Machine-learning estimates, not calculations

formula & symmetry & system & method & remark & result \\
\hline
4H-SiC & P63mc & interstitial C next to interstitial Co & ML-estimated DFT-HSE06 & shallow levels aren't counted & (0/-1) acceptor level above the valence band 2.35 eV \\
monoclinic HfO$_2$ & - & C$_{Hf}$–P$_{Hf}$ complex & estimated DFT-HSE06 & shallow levels aren't counted & (-3/-5) transition level above the valence band 5.25 eV \\